Surrogate-model predictions

{"formula": "W(111) [Im-3m]/orthorhombic AgCuS(001) junction", "xc": "ML-r2SCAN+rVV10", "remark": "this method failed a lab check: work of separation", "W_sep [J m-2]": 3.44}
{"formula": "cubic Ag(100)/hexagonal Hf(10-10) junction", "xc": "ML-r2SCAN+rVV10", "W_sep [J m-2]": 2.81}
{"formula": "hexagonal LiO(0001)/hexagonal MoTe2(0001) junction", "xc": "ML-r2SCAN+rVV10", "W_sep [J m-2]": 0.39}
{"formula": "cubic ZrN(100)/cubic AlP(110) junction", "xc": "ML-r2SCAN+rVV10", "remark": "this method failed a lab check: work of separation", "W_sep [J m-2]": 1.2}
{"formula": "cubic BaMoO3(100)/hexagonal VB2(10-12) junction", "xc": "ML-r2SCAN+rVV10", "W_sep [J m-2]": 3.86}
{"formula": "Fd-3m Ti2C(100) on Fd-3m MgRh2O4(100)", "xc": "ML-r2SCAN+rVV10", "remark": "this method failed a lab check: work of separation", "W_sep [J m-2]": 6.3}
{"formula": "tetragonal VNi3(112)/orthorhombic FeAl3Si2(110) junction", "xc": "ML-r2SCAN+rVV10", "W_sep [J m-2]": 4.06}
{"formula": "CoAl(110)/MgGa2O4(001) (spinel type) interface", "xc": "ML-r2SCAN+rVV10", "remark": "this method failed a lab check: a work of adhesion's change between two substrates", "W_sep [J m-2]": 0.94}
{"formula": "tetragonal Sn(100)/monoclinic ScTaO4(010) junction", "xc": "ML-r2SCAN+rVV10", "remark": "this method failed a lab check: work of separation", "W_sep [J m-2]": 0.44}
{"formula": "orthorhombic Ag3PS4(100)/cubic Ag2O(110) junction", "xc": "ML-r2SCAN+rVV10", "W_sep [J m-2]": 1.02}
{"formula": "hexagonal NbSe2(0001)/cubic YNi2(111) junction", "xc": "ML-r2SCAN+rVV10", "W_sep [J m-2]": 2.63}
{"formula": "tetragonal HfH2(112)/tetragonal Nb3Si2(110) junction", "xc": "ML-r2SCAN+rVV10", "W_sep [J m-2]": 2.89}